Surrogate-model predictions

3C-SiC, interstitial Ti atom [+1]
functional: ML-r2SCAN
migration barrier: 2.64 eV